Compound & Functional & Remark & Result \\
\hline
GaAsP (P fraction 0.0625)/AlGaAs (Al fraction 0.375) heterojunction, strained to Ge (110) & ML-HSE06 with spin–orbit coupling & this method failed a lab check & valence-band edge of GaAs$_{0.9375}$P$_{0.0625}$ above that of Al$_{0.375}$Ga$_{0.625}$As 0.19 eV \\
GaAsSb (Sb fraction 0.5)/SiGe (Ge fraction 0.03125) heterojunction, strained to InP (001) & ML-HSE06 with spin–orbit coupling & this method failed a lab check & valence-band edge of GaAs$_{0.5}$Sb$_{0.5}$ above that of Si$_{0.96875}$Ge$_{0.03125}$ 0.27 eV \\
InGaSb (In fraction 0.25)/HgZnTe (Hg fraction 0.25) heterojunction, strained to GaSb (001) & ML-HSE06 with spin–orbit coupling & this method failed a lab check & valence-band edge of In$_{0.25}$Ga$_{0.75}$Sb above that of Hg$_{0.25}$Zn$_{0.75}$Te 0.56 eV \\
Hg0.4375Mg0.5625S/Ge0.90625Sn0.09375 on Si0.96875Ge0.03125(001) & ML-HSE06 with spin–orbit coupling & this method failed a lab check & valence-band edge of Hg$_{0.4375}$Mg$_{0.5625}$S above that of Ge$_{0.90625}$Sn$_{0.09375}$ -2.07 eV \\
InAlAs (In fraction 0.5625)/InAlP (In fraction 0.875) heterojunction, strained to In$_{0.3125}$Ga$_{0.6875}$Sb (001) & ML-HSE06 with spin–orbit coupling & this method failed a lab check & valence-band edge of In$_{0.5625}$Al$_{0.4375}$As above that of In$_{0.875}$Al$_{0.125}$P 0.14 eV \\
In$_{0.25}$Al$_{0.4375}$Ga$_{0.3125}$As/InAlP (In fraction 0.875) heterojunction, strained to InP (001) & ML-HSE06 with spin–orbit coupling & this method failed a lab check & valence-band edge of In$_{0.25}$Al$_{0.4375}$Ga$_{0.3125}$As above that of In$_{0.875}$Al$_{0.125}$P 0.34 eV \\
Cd$_{0.375}$Mg$_{0.625}$S$_{0.0625}$Te$_{0.9375}$/Cd$_{0.875}$Mg$_{0.125}$Se$_{0.25}$Te$_{0.75}$ heterojunction, strained to CdTe (110) & ML-HSE06 with spin–orbit coupling & this method failed a lab check & valence-band edge of Cd$_{0.375}$Mg$_{0.625}$S$_{0.0625}$Te$_{0.9375}$ above that of Cd$_{0.875}$Mg$_{0.125}$Se$_{0.25}$Te$_{0.75}$ -0.24 eV \\
Si0.6875Ge0.1875Sn0.125/Si0.21875Ge0.65625Sn0.125 on GaAs(110) & ML-HSE06 with spin–orbit coupling & this method failed a lab check & valence-band edge of Si$_{0.6875}$Ge$_{0.1875}$Sn$_{0.125}$ above that of Si$_{0.21875}$Ge$_{0.65625}$Sn$_{0.125}$ -0.40 eV \\
In$_{0.5}$Ga$_{0.5}$As$_{0.5625}$P$_{0.4375}$/GaAs heterojunction, strained to GaAs (001) & ML-HSE06 with spin–orbit coupling & this method failed a lab check & valence-band edge of In$_{0.5}$Ga$_{0.5}$As$_{0.5625}$P$_{0.4375}$ above that of GaAs -0.07 eV \\
Hg$_{0.375}$Cd$_{0.125}$Mg$_{0.5}$Te/HgMgTe (Hg fraction 0.5625) heterojunction, strained to CdTe (001) & ML-HSE06 with spin–orbit coupling & this method failed a lab check & valence-band edge of Hg$_{0.375}$Cd$_{0.125}$Mg$_{0.5}$Te above that of Hg$_{0.5625}$Mg$_{0.4375}$Te -0.12 eV \\
ZnCdSe (Zn fraction 0.5)/InAlAs (In fraction 0.0625) heterojunction, strained to InP (001) & ML-HSE06 with spin–orbit coupling & this method failed a lab check & valence-band edge of Zn$_{0.5}$Cd$_{0.5}$Se above that of In$_{0.0625}$Al$_{0.9375}$As -0.56 eV \\
AlP/InGaAs (In fraction 0.375) heterojunction, strained to InP (001) & ML-HSE06 with spin–orbit coupling & this method failed a lab check & valence-band edge of AlP above that of In$_{0.375}$Ga$_{0.625}$As -0.67 eV \\
GaN/Mg0.375Cd0.0625Zn0.5625O on GaN(0001) & ML-HSE06 with spin–orbit coupling & this method failed a lab check & valence-band edge of GaN above that of Mg$_{0.375}$Cd$_{0.0625}$Zn$_{0.5625}$O 0.24 eV \\
InGaAs (In fraction 0.4375)/GaSb heterojunction, strained to GaAs (001) & ML-HSE06 with spin–orbit coupling & this method failed a lab check & valence-band edge of In$_{0.4375}$Ga$_{0.5625}$As above that of GaSb -0.96 eV \\
MgSTe (Te fraction 0.625)/ZnTe heterojunction, strained to ZnTe (001) & ML-HSE06 with spin–orbit coupling & this method failed a lab check & valence-band edge of MgS$_{0.375}$Te$_{0.625}$ above that of ZnTe -0.82 eV \\
Hg0.625Zn0.375S/GaP0.25Sb0.75 on InP(110) & ML-HSE06 with spin–orbit coupling & this method failed a lab check & valence-band edge of Hg$_{0.625}$Zn$_{0.375}$S above that of GaP$_{0.25}$Sb$_{0.75}$ -1.25 eV \\